AgPdTi2F11 in C2/m, monoclinic | ML-DFT (r2SCAN) | static dielectric constant 9
lithium chloride (100) (Fm-3m)/copper indium diselenide (110) (I-42d) junction, coincidence cell 2 | ML-r²SCAN+rVV10 with HSE06 band edges | valence offset (film less substrate) -3.0 eV
aluminum nitride (10-10) (P6_3mc)/calcium scandate (101) (Pnma) junction | ML-r²SCAN+rVV10 with HSE06 band edges | valence offset (film less substrate) 1.0 eV
a-P0.49Ta0.28Mg0.23O2.155 | ML-DFT (r2SCAN) (remark: a learned potential made the glass) | static dielectric constant 8
amorphous SiO2/HfO2 with an oxide layer of Gd, at 3.6×10¹⁴ cations/cm² | ML-DFT (r2SCAN) (remark: a learned potential made the glass; this method failed a lab check; the HfO2 is largely crystalline) | threshold shift -0.45 V
RuIrPdPt(111) in P4mm, tetragonal | ML-DFT (r2SCAN) | surface energy 2.2 J/m²
Zn2ScSbO6 in P-1 | ML-DFT (r2SCAN) | static dielectric constant 15
K3Mo2O6F3 in R3, rhombohedral | ML-DFT (r2SCAN) | shear modulus 14 GPa